At the ML-HSE06 level, monoclinic BaFeCu₆ (#12) shows a predicted band gap of 0.00 eV.
At the ML-HSE06 level, triclinic Cs₂MgS₃ (#2) shows a predicted band gap of 3.38 eV.
At the ML-HSE06 level, hexagonal Ba₃CePt₂O₉ (#194) shows a predicted band gap of 3.03 eV.
According to ML-HSE06, monoclinic Ni₂Pt₆Sn (#12) has a predicted band gap of 0.00 eV.
According to ML-HSE06, KNaSn2Sb2 (P3m1) has a predicted band gap of 0.58 eV.
At the ML-HSE06 level, monoclinic KBaBS₃ (#12) shows a predicted band gap of 3.26 eV.
At the ML-HSE06 level, rhombohedral Ba₂Mg(BO₃)₂ (#166) shows a predicted band gap of 6.62 eV.
At the ML-DD-r2SCANH with spin-orbit coupling level, orthorhombic C₄H₆N₈O₄ (#43) shows a predicted band gap of 6.30 eV.